# Properties predicted by machine learning for possibly hypothetical materials

compound	symmetry	method	cohesion energy calculated with SO coupling [eV per atom]
CsV3Cu6S2O17	P-1	ML-r2SCAN	4.8
Ca2LaZrAs4	P2/m	ML-r2SCAN	4.6